Surrogate-model predictions

[ML-predicted HSE06] zinc-blende AlAs, Cd on Al's site next to Ta on Al's site: binding energy for E_F pinned at the conduction band's bottom = 0.08 eV
[ML-estimated HSE06] low quartz (SiO2), complex of Zn substituting for Si and Zn substituting for Si at nearest-neighbour separation: binding energy of the -4 complex = -2.57 eV
[ML-predicted HSE06] InGaZnO4 in P2/m, Fe substituting for Zn as a nearest neighbour of Nb on the Ga sublattice, an ordered alloy: energy gain upon Fe_Zn(0) + Nb_Ga(+2) → Fe_Zn–Nb_Ga(+2) = 0.19 eV
[ML-estimated HSE06] 4H-SiC in P63mc, Bi_Si-P_C complex: binding energy (positive if they attract) (Bi_Si(+1) + P_C(+1) → Bi_Si–P_C(+2)) = -0.66 eV
[estimated HSE06] θ-Al2O3 in C2/m, Sb atom occupying an Al site next to a H_i interstitial: binding energy (positive if they attract) (Sb_Al(0) + H_i(-1) → Sb_Al–H_i(-1)) = 0.73 eV
[ML-predicted HSE06] hafnon, HfSiO4, interstitial Sr atom carrying total charge +2: migration barrier = 0.44 eV
[ML-HSE06] zinc-blende GaP, Cd on the Ga sublattice and the W-on-Ga substitution side by side: stabilization energy of the pair in Cd_Ga(-1) + W_Ga(+1) → Cd_Ga–W_Ga(0) = 0.45 eV
[ML-HSE06] germanium, nearest-neighbor pair of Sr in place of one Ge atom and a Si_Ge substitution: binding energy (positive if they attract) (Si_Ge(0) + Sr_Ge(-1) → Si_Ge–Sr_Ge(-1)) = 0.17 eV
[ML-HSE06] monoclinic HfO2, empty Hf lattice site and one Cu atom in an interstitial position side by side (remark: shallow levels aren't counted): transition level above valence band (+2/+1) = 0.94 eV
[surrogate HSE06] silicon, interstitial O paired with interstitial O: complex binding energy with E_F at the valence band's top = 0.64 eV
[ML-estimated HSE06] beta-Ga2O3 in C2/m, P substituting for O paired with Mo occupying one Ga site at nearest-neighbour distance: association energy for Mo_Ga(+1) + P_O(-1) → Mo_Ga–P_O(0) = 0.93 eV
[ML-predicted HSE06] bulk hexagonal BN, first-neighbour pair formed by Al on the B sublattice and Ta on the B sublattice: complex binding energy, Al_B(0) + Ta_B(0) → Al_B–Ta_B(0) = 0.7 eV
[surrogate r2SCAN] TiN in Fm-3m, vacancy-mediated Sn diffusion, rock-salt, on N's site, paired with a vacancy of N: activation energy for migration = 4.04 eV
[ML-estimated r2SCAN] TiO2 in I41/amd, Ni interstitial carrying total charge +3, anatase: energy barrier for diffusion (excluding formation) = 0.86 eV
[surrogate HSE06] fluorite CaF2, interstitial Sn, q = +4: migration enthalpy = 2.79 eV
[ML-HSE06] Si2N2O in Cmc21, Sc at a Si site beside an O atom occupying a N site: association energy for O_N(+1) + Sc_Si(-1) → O_N–Sc_Si(0) = 1.89 eV